Predictions of a model fitted to DFT for known or invented materials:

Calculations on the (01-12) surface of Mo2RuB2 in R-3c with an ML model of the study of adsorption in HSE06 (starting from r2SCAN's structures) yield an adsorption energy of OH by HSE06 of -0.97 eV.

With ML-r2SCAN, we obtain for tetragonal Ti2RuB2 in P4/mbm, no. 127 a plasma frequency of 3.05 eV.

Calculations on the interface of GaSb0.8125As0.1875 with Al0.875In0.125As, coherently strained to (001)-oriented InP with ML-HSE06 + SOC (remark: this method failed a lab check) yield a hole barrier from the first layer into the second of 1.08 eV.

With ML-r2SCAN+rVV10 with HSE06 band edges, we obtain for Au(111) on MgF2(100) (rutile structure) an electron barrier of 3.25 eV.

With ML-r2SCAN+rVV10 with HSE06 band edges, we obtain for cubic BaSe (100) covered by β-W (111) (remark: this method failed a lab check) an electron barrier of 0.35 eV.

With ML-r2SCAN with HSE06's shift, we obtain for Si0.52Sr0.48O0.78N0.5 glass (remark: a learned potential made the glass; this method failed a lab check) a predicted Tauc gap of 4.26 eV.

With ML-r2SCAN+U and HSE06, we obtain for triclinic La6Gd3VGa3Si2O24 in P-1, no. 2 an electronic permittivity of 4.08.

Calculations on Pd(111) on N-ended TaN(11−21) (ε-TaN structure) with ML-r2SCAN+rVV10 (remark: this method failed a lab check) yield a work of separation of 3.15 J/m².

With ML-r2SCAN+rVV10, we obtain for Si0.7Al0.3O1.26N0.4 glass (remark: a learned potential made the glass) a Young's modulus of 123 GPa.

With ML-r2SCAN, we obtain for amorphous Zr39Fe42B13C6 (remark: a learned potential made the glass; the modulus is about 15% above a fully relaxed glass's) a Young's modulus of 113 GPa.

With ML-HSE06, we obtain for hexagonal Gd3CuGeS7 in P63mc, no. 186 an electronic permittivity of 6.52.

With ML-r2SCAN, we obtain for hexagonal ScMo2N3 in P63/mmc, no. 194 a shear modulus of 166 GPa.

With ML-r2SCAN, we obtain for orthorhombic Ce3Ta2Si4C in Immm, no. 71 an energy of formation of -0.66 eV/atom.

Calculations on the interface of GaSb0.375As0.625 with AlAs, coherently strained to (001)-oriented GaAs with ML-HSE06 + SOC (remark: this method failed a lab check) yield an electron barrier from the first layer into the second of -0.05 eV.

Calculations on the tetragonal Cu2CdSnS4 (001)/cubic GaAs (100) heterointerface, lattice match 2 with ML-r2SCAN+rVV10 with HSE06 band edges yield a valence offset (film less substrate) of -1.19 eV.

With ML-r2SCAN, we obtain for monoclinic Cs4Sc3InGe8O24 in P2, no. 3 a mean lattice thermal conductivity with one isotope of each element at 300 K by the Boltzmann equation in r2SCAN of 2.20 W/(m K).

Calculations on a dilute Al solute in Ge in I41/amd with ML-r2SCAN yield a heat of solution from its element of 0.12 eV.

Calculations on cobalt replacing silicon in cubic SiC in F-43m, no. 216 with ML-r2SCAN with HSE06 band edges (remark: further charges may be stable) yield a transition level above valence band (+1/0) of 1.38 eV.

Calculations on amorphous SiO2/HfO2 with an oxide layer of 75% Pb and 25% Cs with ML-r2SCAN (remark: a learned potential made the glass; this method failed a lab check; the HfO2 is largely crystalline) yield a threshold shift of -1.329 V.

With ML-r2SCAN, we obtain for a neutral actinium monovacancy in tetragonal LiAc3Ru2O9 in I-4m2, no. 119 (actinium chemical potential at its upper limit) a defect formation energy of 8.16 eV.

With ML-HSE06, we obtain for TiMn2Al5 in I4/mmm a predicted band gap of 0.00 eV.

Calculations on AgCa on amorphous Al2O3 with ML-r2SCAN (remark: a learned potential made the glass; this method failed a lab check) yield an effective work function of 3.31 eV.

With ML-r2SCAN, we obtain for orthorhombic LiAlMo2Si3N8 in Pmc21, no. 26 (temperature: 300) a mean lattice thermal conductivity with one isotope of each element at 300 K by the Boltzmann equation in r2SCAN of 101 W/(m K).

Calculations on a silver monovacancy in tetragonal AgAuMnSiSe4 in I-4, no. 82 with ML-HSE06 (remark: further charges may be stable) yield a transition level above valence band (0/-1) of 0.06 eV.